Machine-learning estimates for known or invented materials (not first-principles results):

Within ML-HSE06, LaFeMnO₄ (Imma) is found to have an optical dielectric constant of 4.70. Within ML-HSE06, Mg₄Te₃Se (Pmm2) is found to have an optical dielectric constant of 4.88. La2GeRuO8 (C2) was studied in ML-r²SCAN and HSE06, where its optical dielectric constant equals 4.62. Within ML-r2SCAN, HgCs₂Se₂ (Pbam) is found to have an ε_elec from r2SCAN of 3.79. MgLu₂Se₄ (Fd3̄m) was studied in ML-r2SCAN, where its ε_elec from r2SCAN equals 5.75. Within ML-r2SCAN, GaNaK₂F₆ (R3̄m) is found to have an optical dielectric constant of 1.99. Within ML-r2SCAN, LiHSeO4 (Ima2) is found to have an optical dielectric constant of 2.50. Within ML-HSE06, ZrCrMnO₇ (P3̄) is found to have an optical dielectric constant of 4.57. Within ML-HSEsol, CuLaCaSe₃ (Cmcm) is found to have an optical dielectric constant of 6.50. ZrAgCsTe₃ (P2₁/m) was studied in ML-r2SCAN, where its ε_elec from r2SCAN equals 8.8. RhAgP₂O₇ (P2₁/c) was studied in ML-HSE06, where its optical dielectric constant equals 3.44. Within ML-r²SCAN and r²SCAN+rVV10, Cu2MgF8 (P21/c) is found to have an optical dielectric constant of 2.89. RbLiMgP2O7 (Cmc21) was studied in ML-HSE06, where its optical dielectric constant equals 2.25. Within ML-r²SCAN and r²SCAN+rVV10, IrSiS (P21) is found to have an optical dielectric constant of 13.9. BaCs₂SiO₄ (C2/m) was studied in ML-r2SCAN, where its ε_elec from r2SCAN equals 3.03. Within ML-HSE06, La₂Si₂O₇ (P1) is found to have an optical dielectric constant of 3.21. TcTi₂O₆ (P4₂/mnm) was studied in ML-r²SCAN+U, where its optical dielectric constant equals 7.60. GdCaMnO6 (P21) was studied in ML-HSE06, on the structure from r²SCAN+U, where its optical dielectric constant equals 5.46. Within ML-HSE06, Sn₉CuIrK₄ (I4mm) is found to have an optical dielectric constant of 10.5. ZrCaS₃ (P6̄2m) was studied in ML-HSE06, where its optical dielectric constant equals 6.79. CrHfSi₂O₇ (I222) was studied in ML-r2SCAN, where its ε_elec from r2SCAN equals 3.58. Ba₃PO₂N₂H (Pnma) was studied in ML-r²SCAN and HSE06, where its optical dielectric constant equals 3.96. Within ML-HSE06, MnSe₃O₉ (Cc) is found to have an optical dielectric constant of 3.08. Cd₄B₆O₁₃ (I4̄3m) was studied in ML-HSE06, where its optical dielectric constant equals 3.21.